Within ML-r2SCAN+rVV10, a (101̄)-oriented Cs₆KRb₂Tm₃S₉ surface in P1̄ (remark: 4f levels left out) is found to have an E_vac − E_VBM of 3.45 eV.
Within ML-r²SCAN, a (100)-oriented ordered GeTe₀.₅Se₀.₅ surface in P2₁/m is found to have an E_vac − E_VBM of 4.58 eV.
a (201)-oriented Sr₄Bi₂O surface in P4/nmm was studied in ML-r²SCAN, where its E_vac − E_VBM equals 3.04 eV.
The (0001) surface of In2S3 in P-3m1 was studied in ML-r2SCAN+rVV10, where its E_vac − E_VBM equals 7.12 eV.
Within ML-r²SCAN, a (0001)-oriented K₃TaNb₂Bi₆O₁₈ surface in R3m is found to have an E_vac − E_VBM of 4.52 eV.
The (0001) face of BaNb₂O₆ (barium metaniobate) in P3̄1m was studied in ML-r²SCAN, where its E_vac − E_VBM equals 4.78 eV.
a (010)-oriented KBeP₃O₉ surface in P2₁2₁2₁ was studied in ML-r²SCAN, where its E_vac − E_VBM equals 7.85 eV.
Within ML-r²SCAN, a (112̄0)-oriented Fr₂AlSe₃F₁₃ surface in P6̄m2 is found to have an E_vac − E_VBM of 6.96 eV.
Within ML-r²SCAN, a (211)-oriented Ba₂Na₆AlAgF₁₄ surface in I4₁/a is found to have an E_vac − E_VBM of 4.87 eV.
Within ML-r²SCAN, a (0001)-oriented Pt₂₄MoHf₅O₃₆ surface in P3̄ is found to have an E_vac − E_VBM of 5.23 eV.
a (001)-oriented Sr₃In₂O₅F₂ surface in I4/mmm was studied in ML-r²SCAN, where its E_vac − E_VBM equals 4.08 eV.
Within ML-r²SCAN, a (331)-oriented Cr₃B₇O₁₃I boracite surface is found to have an E_vac − E_VBM of 4.93 eV.
Within ML-r²SCAN, the (101) face of Ag₂As(HTaO₄)(TaO₄) in P2₁ is found to have an E_vac − E_VBM of 6.20 eV.
Within ML-r²SCAN, a (201)-oriented BeSnF₄ surface in Pnma is found to have an E_vac − E_VBM of 7.17 eV.
a (110)-oriented AgInHfO₄ surface in P4₁22 was studied in ML-r²SCAN, where its E_vac − E_VBM equals 5.53 eV.
a (0001)-oriented Ge₆N₄ surface in R3̄ was studied in ML-r2SCAN+D4, where its E_vac − E_VBM equals 4.89 eV.
Within ML-r2SCAN+rVV10, a (110)-oriented CsCuSe surface in I4/mmm is found to have an E_vac − E_VBM of 3.33 eV.
The (100) surface of NaSc3O5 in C2/m was studied in ML-r2SCAN+rVV10, where its E_vac − E_VBM equals 5.69 eV.
a (001)-oriented Ba₃TeSe₂ surface in Immm was studied in ML-r2SCAN+rVV10, where its E_vac − E_VBM equals 4.43 eV.
The (0001) surface of Sr4Ta2O9 in P-3c1 was studied in ML-r²SCAN, where its E_vac − E_VBM equals 3.00 eV.
The (112̄0) face of Na₃FeF₆ (trisodium hexafluoroferrate) in R3̄ was studied in ML-r²SCAN, where its E_vac − E_VBM equals 6.16 eV.
a (100)-oriented MgZn₇Bi₂Se₁₁ surface in I4mm was studied in ML-r²SCAN, where its E_vac − E_VBM equals 5.71 eV.
Within ML-r²SCAN, a (112̄0)-oriented KNbO₂ surface in R3m is found to have an E_vac − E_VBM of 1.90 eV.
Within ML-r2SCAN+U+rVV10, a (101̄)-oriented LiMnB₂O₅ surface in P2₁/c is found to have an E_vac − E_VBM of 6.34 eV.